At the ML-PBEsol+U level, F2 V1 [Cmce] shows an electronic part of the relative permittivity (εel) of 2.6.
At the ML-DFT-r2SCAN level, a neutral Ge vacancy in NiZnGe [F-43m] (Ge-rich) shows a ΔEf of 1.8 eV.
At the ML-r2SCAN, quasi-harmonic to first order level, As1 Pd1 Zr4 [P4/mcc] shows a r²SCAN orientation-averaged coefficient of linear thermal expansion at 300 K of 9 10⁻⁶/K.
According to ML-r2SCAN+rVV10 with HSE06 band edges, a film of Ce(001) on fluorite-structured SrF2(111) has an electron Schottky barrier of 1.8 eV.